Sr<sub>3</sub>CaSb<sub>2</sub>Se in Immm was studied in ML-r2SCAN+rVV10, where its elastic constant (C66) equals 16.4 GPa. Within ML-r²SCAN, YCoSi<sub>3</sub> in I4mm is found to have an elastic constant (C66) of 75.5 GPa. La2AgSe in P4/mmm was studied in ML-r²SCAN, where its elastic constant (C66) equals 28.6 GPa. Within ML-r²SCAN, Zn2InSbRh4 in C2/m is found to have an elastic constant (C66) of 72.3 GPa. Ca<sub>2</sub>AlGeO<sub>5</sub> in Pbcn was studied in ML-r2SCAN+U, where its elastic constant (C66) equals 54.8 GPa. Ba<sub>2</sub>Sc(AlO<sub>3</sub>)<sub>2</sub>Cl in P2<sub>1</sub>/m was studied in ML-r²SCAN, where its elastic constant (C66) equals 55.4 GPa. SrCaNb<sub>2</sub>CuIr<sub>2</sub> in P4/mmm was studied in ML-r²SCAN, where its elastic constant (C66) equals 57.5 GPa. Within ML-r²SCAN, RuTa<sub>2</sub>O<sub>7</sub>Cl in Cmmm is found to have an elastic constant (C66) of 61.2 GPa. Within ML-r²SCAN, CaYNi<sub>4</sub>P<sub>4</sub> in P4/mmm is found to have an elastic constant (C66) of 63.5 GPa. Ge8H11N4RbO8 in P-1 was studied in ML-r2SCAN+rVV10, where its elastic constant (C66) equals 11.4 GPa. Er<sub>5</sub>Pb<sub>4</sub>S<sub>13</sub> in Pmmm was studied in ML-r²SCAN, where its elastic constant (C66) equals 33.7 GPa. Within ML-r²SCAN, Pr<sub>3</sub>ZnMo<sub>4</sub> in Fmm2 is found to have an elastic constant (C66) of 29.1 GPa. NaHo4O8 in Cm, monoclinic was studied in ML-r²SCAN, where its elastic constant (C66) equals 54.5 GPa. Within ML-r2SCAN+U, TiU<sub>2</sub>O<sub>6</sub> in P4<sub>2</sub>/mnm is found to have an elastic constant (C66) of 153.8 GPa. Within ML-r²SCAN, Ca<sub>7</sub>Nb<sub>3</sub>Zn<sub>14</sub>Si<sub>6</sub>N<sub>27</sub> in P1 is found to have an elastic constant (C66) of 73.4 GPa. Ag<sub>15</sub>Sb<sub>2</sub>PbAu<sub>3</sub> in P4/mmm was studied in ML-r²SCAN, where its elastic constant (C66) equals 22.4 GPa. TiNbCo<sub>2</sub>Ge<sub>4</sub> in P4mm was studied in ML-r²SCAN, where its elastic constant (C66) equals 123.5 GPa. Within ML-r²SCAN, ZrPt2Au in Pmmn is found to have an elastic constant (C66) of 51.1 GPa. Within ML-r2SCAN+rVV10, ordered Si<sub>0.5</sub>Sn<sub>0.5</sub>Se<sub>3</sub>S in Pmc2<sub>1</sub> is found to have an elastic constant (C66) of 10.6 GPa. SrPd4SbGe2 in P4/mmm was studied in ML-r²SCAN, where its elastic constant (C66) equals 20.3 GPa. GdAsO<sub>3</sub> in P2<sub>1</sub>/c was studied in ML-r2SCAN+U, where its elastic constant (C66) equals 44.6 GPa. Within ML-r²SCAN, Y6NiS5 in C2/m is found to have an elastic constant (C66) of 54.0 GPa. Rb2Ba3Cu2V2S10 in C2/m was studied in ML-r2SCAN+rVV10, where its elastic constant (C66) equals 14.2 GPa. Ca<sub>12</sub>La<sub>8</sub>Ti<sub>3</sub>Ni<sub>16</sub>Ag in Pmma was studied in ML-r²SCAN, where its elastic constant (C66) equals 21.7 GPa. Within ML-r²SCAN, Ca2HfCuAg4Sb3 in P-4m2 is found to have an elastic constant (C66) of 27.0 GPa. Within ML-r²SCAN, La<sub>6</sub>Ir<sub>3</sub>Sb in P2<sub>1</sub>/m is found to have an elastic constant (C66) of 19.8 GPa. Within ML-r²SCAN, Ti<sub>5</sub>NbCo<sub>4</sub> in P4/mmm is found to have an elastic constant (C66) of 70.2 GPa. Within ML-r²SCAN, Sc<sub>3</sub>SnB<sub>7</sub> in Cmcm is found to have an elastic constant (C66) of 154.8 GPa. Ba<sub>3</sub>Sc<sub>4</sub>Bi<sub>2</sub>As<sub>2</sub> in P2/m was studied in ML-r2SCAN+rVV10, where its elastic constant (C66) equals 27.5 GPa. BaGa<sub>6</sub> in P4/nbm was studied in ML-r²SCAN, where its elastic constant (C66) equals 34.5 GPa. Ca<sub>2</sub>SiSe<sub>2</sub>S<sub>2</sub> in P2<sub>1</sub>/m was studied in ML-r2SCAN+rVV10, where its elastic constant (C66) equals 18.7 GPa. NiInS<sub>2</sub> in Cc was studied in ML-r²SCAN, where its elastic constant (C66) equals 23.4 GPa.